Task: estimate the ML-DFT-HSE06 result for BaAsO(HO3) (Pnma).
Answer: high-frequency relative permittivity 2.7

Task: estimate the ML-PBEsol + SOC result for PtNb3 (Pm-3n, no. 223).
Answer: electron-phonon resistivity at 300 K 167 μΩ cm

Q: What does ML-DFT-r2SCAN give for In in Pd at 650 K?
A: The free energy of grain boundary segregation is -0.1 eV.

Task: estimate the ML-DFT-r2SCAN result for Be5Pd2Rh4 (Cmmm, no. 65).
Answer: G-modulus 102 GPa